Estimates, from a fitted model

# ML-estimated θ_D [kelvin]; ML-estimated formation enthalpy [eV/atom]; ML-estimated volume per atom [Å³]; ML-estimated highest phonon frequency [cm-1]; ML-estimated bulk modulus [GPa]
CaZnSi5O12: 560, -3.07, 12.8, 1142, 110
LiMnSb: 260, -0.43, 22, 294, 35.2
YbNbGe: 240, -0.63, 19.9, 243, 102
ZnRu2Ni: 390, -0.04, 13.0, 246, 214
Mo5P1.89In1.11: 370, -0.31, 15.3, 428, 217
AgHf: 260, -0.13, 19.3, 166, 125
SrAl0.92Ga0.08Ge: 260, -0.55, 25, 369, 49.7
SbPTe3: 160, -0.07, 30, 311, 33.5
Al23Fe23Cu54: 400, -0.13, 12.5, 325, 138
ZnCuAs2: 280, -0.16, 19.9, 245, 73
Bi3FeSn: 150, 0.02, 26, 172, 55
Al0.92Ge0.08Ni: 480, -0.62, 12.1, 355, 159
OFe2Se: 270, -0.85, 14.9, 516, 64
Al2LuNi (Cmcm): 370, -0.65, 17.0, 377, 103
CeMn2B2: 450, -0.47, 12.9, 643, 121
Lu0.91Nd0.09Ba2Cu4O8: 330, -1.94, 13.4, 621, 109
Ti3O2: 610, -2.28, 11.4, 525, 201
LiNi2As2: 270, -0.42, 14.8, 329, 88
Ti10Ni6C: 400, -0.41, 14.0, 502, 165
TaSb12Ir4: 260, -0.38, 23, 229, 117
LaW2C2: 340, -0.24, 15.2, 752, 187
AgMn2InSe4: 180, -0.64, 26, 234, 46.9
MnSnS2: 260, -0.71, 22, 298, 42.4
TmRuSi5: 480, -0.48, 16.1, 445, 134